Surrogate-model predictions

Q: What does ML-estimated HSE06 give for the nearest-neighbour configuration of H at an interstitial site and an interstitial Na atom in alpha-Al2O3 (R-3c) (remark: shallow levels aren't counted)?
A: The (0/-2) level measured from the valence band maximum is 8.07 eV.

Q: What does ML-HSE06 give for a calcium atom occupying an indium site paired with a fluorine interstitial in bixbyite In2O3?
A: The binding energy (positive if they attract) (Ca_In(-1) + F_i(-1) → Ca_In–F_i(-2)) is -0.02 eV.

Q: What does surrogate HSE06 give for an interstitial Co atom directly beside a single F interstitial in diamond cubic Si (Fd-3m)?
A: The binding energy when E_F lies at mid-gap is 0.48 eV.

Task: estimate the ML-estimated HSE06 result for the 1NN complex of Ru occupying one C site with the Li_i defect in diamond (C).
Answer: binding energy (positive if they attract) (Ru_C(-1) + Li_i(+1) → Ru_C–Li_i(0)) 3.23 eV

Q: What does estimated HSE06 give for the Mo_Hf-Ta_Hf complex in monoclinic HfO2?
A: The binding energy (positive if they attract) (Mo_Hf(+2) + Ta_Hf(+1) → Mo_Hf–Ta_Hf(+3)) is -0.33 eV.

Task: estimate the surrogate HSE06 result for carbon in place of one nitrogen atom next to a beryllium interstitial in wurtzite AlN.
Answer: binding energy of the +1 complex 2.19 eV

Task: estimate the ML-HSE06 result for a single Al atom replacing Si next to one Fe atom in place of a host Si atom in quartz (SiO2) (P3221).
Answer: complex binding energy for total charge -2 -1.15 eV

Task: estimate the estimated HSE06 result for the 1NN complex of Na on the Be sublattice with one Hf atom in place of a host Be atom in wurtzite BeO.
Answer: binding energy (positive if they attract) (Hf_Be(+2) + Na_Be(-1) → Hf_Be–Na_Be(+1)) 1.38 eV

Task: estimate the ML-HSE06 result for the 1NN complex of substitutional Au on the C site with the Cl_i defect in 4H-SiC.
Answer: complex binding energy for total charge +2 0.57 eV

Q: What does ML-predicted HSE06 give for a vacancy of N next to interstitial Na in wurtzite GaN (P63mc) (remark: shallow levels aren't counted)?
A: The transition level for +2/+1 relative to the VBM is 2.4 eV.

Q: What does ML-HSE06 give for the Ag_Hf-Ti_Hf complex in HfZrO4 (Pc) (an ordered alloy)?
A: The binding energy (attraction positive) for Ag_Hf(+1) + Ti_Hf(+1) → Ag_Hf–Ti_Hf(+2) is 0.26 eV.

Q: What does surrogate r2SCAN give for Si_Ge + V_Ge complex with charge +2 in Ge (Fd-3m) (diamond-cubic)?
A: The diffusion barrier is 1.26 eV.

Task: estimate the surrogate HSE06 result for the first-neighbour pair formed by the Si-on-B substitution and Ta occupying one B site in c-BAs.
Answer: fixed-charge binding energy for Si_B(+1) + Ta_B(+2) → Si_B–Ta_B(+3) -0.78 eV

Task: estimate the ML-r2SCAN result for diffusing Pt interstitials in the +1 charge state in tetragonal ZrO2.
Answer: migration energy 1.75 eV

Task: estimate the ML-estimated HSE06 result for the Co_i-K_i complex in hafnon, HfSiO4 (remark: shallow levels aren't counted).
Answer: ε(0/-2) − E_V 6.46 eV

Q: What does estimated HSE06 give for the C_O-V_O pair in cubic Y2O3 (Ia-3) (remark: shallow levels aren't counted)?
A: The +1/0 charge-state transition energy above the VBM is 3.03 eV.

Q: What does ML-predicted r2SCAN give for N atom at an interstitial site carrying total charge +1 in cuprite Cu2O?
A: The migration barrier is 0.94 eV.

Task: estimate the ML-estimated HSE06 result for the nearest-neighbour pair of a vacancy on the N sublattice and a single Mn atom replacing Si in β-Si3N4 (remark: shallow levels aren't counted).
Answer: location of ε(0/-1) above the valence band edge 2.32 eV

Q: What does ML-estimated HSE06 give for a nearest-neighbor pair of interstitial C and As on the O site in hexagonal La2O3 (remark: shallow levels aren't counted)?
A: The (+5/+3) level measured from the valence band maximum is 1.75 eV.

Task: estimate the ML-estimated HSE06 result for the O_F-W_Ca pair in fluorite CaF2 (remark: shallow levels aren't counted).
Answer: +3/+2 ionization level above the VBM 1.12 eV

Task: estimate the estimated HSE06 result for vacancy-mediated Mn_Mg (V_Mg partner) [-2] in rock-salt MgO.
Answer: energy barrier for diffusion (excluding formation) 1.98 eV

Q: What does ML-estimated HSE06 give for the 1NN complex of P at a site normally held by S with one K atom in place of a host Mo atom in molybdenite (MoS2) (P63/mmc) (remark: shallow levels aren't counted)?
A: The location of ε(+2/+1) above the valence band edge is 0 eV.

Task: estimate the ML-estimated HSE06 result for the Cr interstitial and Ga substituting for Ge on neighbouring sites in alpha-quartz GeO2 (P3121) (remark: shallow levels aren't counted).
Answer: +1/0 level below the conduction band minimum 1.42 eV

Task: estimate the ML-estimated r2SCAN result for migration of interstitial Cu in GaSb (F-43m) (zinc-blende, charge 0).
Answer: diffusion barrier 0.25 eV